Approximate values from a learned model for known or invented materials (not first-principles results)

Calculations on Ag5Bi [Amm2] with ML-r2SCAN meta-GGA yield a R at λ = 633 nm of 75.0 %.